monoclinic KGeTe2 [P21/c, No. 14], (012) facet
functional: ML-r²SCAN+rVV10
surface energy per unit area: 0.28 J m-2

Ga4SbP3 [Amm2], (111) surface
functional: ML-r²SCAN+rVV10
surface energy per unit area: 0.92 J m-2

orthorhombic LaIn3O6 [Pmc21, No. 26], (001) facet
functional: ML-DFT (r2SCAN)
surface energy per unit area: 1.18 J m-2

orthorhombic Zr2CoOsN [Pmmm, No. 47], (103) facet
functional: ML-DFT (r2SCAN)
surface energy per unit area: 2.24 J m-2

Bi8Te3 [R-3m], (0001) surface
functional: ML-DFT (r2SCAN)
surface energy per unit area: 0.13 J m-2

monoclinic CaCrOTe2 [C2/m, No. 12], (001) facet
functional: ML-DFT (r2SCAN)
surface energy per unit area: 0.26 J m-2

monoclinic C2H5LiS [P21/c, No. 14], (100) facet
functional: ML-r²SCAN+rVV10
surface energy per unit area: 0.13 J m-2

ScZr3BN3 [Pm-3m], (211) surface
functional: ML-DFT (r2SCAN)
surface energy per unit area: 2.21 J m-2

tetragonal LaNiCuSi2 [I-4m2, No. 119], (112) facet
functional: ML-DFT (r2SCAN)
surface energy per unit area: 1.36 J m-2

orthorhombic MoW2B2 [Pccm, No. 49], (010) facet
functional: ML-DFT (r2SCAN)
surface energy per unit area: 3.33 J m-2

cubic Na8TiP4 [Fd-3m, No. 227], (310) facet
functional: ML-r²SCAN+rVV10
surface energy per unit area: 0.56 J m-2

NaCl-type BaPo, (100) facet
functional: ML-DFT (r2SCAN)
surface energy per unit area: 0.26 J m-2

monoclinic Sc6CP2 [P21/c, No. 14], (10-3) facet
functional: ML-DFT (PBEsol)
surface energy per unit area: 1.47 J m-2

orthorhombic Tl2Zn3S4 [Ibam, No. 72], (001) facet
functional: ML-r²SCAN+D4
surface energy per unit area: 0.23 J m-2

orthorhombic NaVB2O6 [Cmc21, No. 36], (110) facet
functional: ML-DFT (r2SCAN)
surface energy per unit area: 0.37 J m-2

CdSO4·H2O [P21/c], (100) surface
functional: ML-DFT (r2SCAN)
surface energy per unit area: 0.38 J m-2